Surrogate-model predictions for possibly hypothetical materials (not calculations).

* Mg3Ir on amorphous ZrO2 with 4.5 O/nm² between them: ML-r²SCAN (remark: a learned potential made the glass) unrelaxed work of separation 3.5 J/m²